| formula | space group | case | theory | remark | E_f(q = +2, EF = E_VBM) [eV] |
|---|---|---|---|---|---|
| Be3TeS2 | Fdd2, no. 43 | point defect Te_{Be}, in the growth limit that most favours this defect | ML-r2SCAN+rVV10 with HSE06 band edges | further charges may be stable | 1.55 |